These calculated values have been blurred a little, so none is exact

Calculations on an oxygen–hafnium divacancy in HZO (space group Pc) (atomically ordered alloy) with approximate HSE06 yield a transition level ε(2−/3−) measured from the VBM of 5.15 eV.
With approximate HSE06, we obtain for a Fe-on-Ga substitution in wurtzite gallium nitride (space group P6$_3$mc) a transition level ε(0/−) measured from the VBM of 3.05 eV.
With approximate HSE06, we obtain for a Ti-on-Hf substitution next to a Ca-on-Hf substitution in m-hafnium oxide (remark: the host may rearrange around Ca_Hf–Ti_Hf(+1); the host may rearrange around Ca_Hf–Ti_Hf(0)) a transition level ε(+/0) measured from the VBM of 0.37 eV.
Calculations on C at an interstitial site next to a substitutional Al impurity in diamond cubic silicon with approximate HSE06 (remark: Al_Si–C_i(+1) can rearrange into a lower defect; Al_Si–C_i can rearrange into a lower defect) yield a transition level ε(+/0) measured from the VBM of 0.2 eV.